1. KRbInGaTe5 [#164], (10-10) face: ML-DFT (r2SCAN) surface energy 0.14 J/m2
2. amorphous Fe51S25In24 oxide: ML-r2SCAN+rVV10 (remark: a learned potential made the glass) Young's modulus 72 GPa
3. BiAl3Te3 [#30]: ML-DFT (r2SCAN) predicted band gap 1.21 eV
4. Bi2O2Te(101) with a W5Si3(100) overlayer: ML-r2SCAN+rVV10 with HSE06 band edges (remark: this method failed a lab check) electron barrier -0.52 eV
5. amorphous Ge41Se28S31: ML-r2SCAN with HSE06's shift (remark: a learned potential made the glass; this method failed a lab check) predicted Tauc gap 1.46 eV
6. amorphous Bi68Te32 oxide: ML-r2SCAN+rVV10 (remark: a learned potential made the glass) density 7.58 g/cm³
7. ZrPd2Ag [I4/mmm]: ML-DFT (PBEsol) shear modulus 65 GPa
8. amorphous In59Si41 oxynitride with 16% N: ML-r2SCAN+rVV10 (remark: a learned potential made the glass) density 5.18 g/cm³
9. MgSrTe2 [#38]: ML-r2SCAN and r2SCAN+rVV10 electronic permittivity 5.84
10. Fm-3m PbSe(100) on Fd-3m Si(111), fit 3: ML-r2SCAN+rVV10 (remark: this method failed a lab check) work of separation 1.45 J/m²
11. K2NaTa3Mo6O18 [#4]: ML-r2SCAN+U formation energy -2.39 eV/atom
12. NaCl(100) on top of BaGeO3(001): ML-r2SCAN+rVV10 with HSE06 band edges valence offset (film less substrate) -0.20 eV